Estimated by a model fitted to DFT

Q: What does ML-r2SCAN+rVV10 give for P63/mmc AlTi4N3(0001) on I4/mmm PbF4(001) (remark: this method failed a lab check: work of separation)?
A: The interface separation energy is 8.33 J m⁻².

Task: estimate the ML-r2SCAN+rVV10 result for CaGa4O7 (100) [C2/c] covered by TaN (11-20) [P-62m] (remark: this method failed a lab check: work of separation).
Answer: interface separation energy 1.72 J m⁻²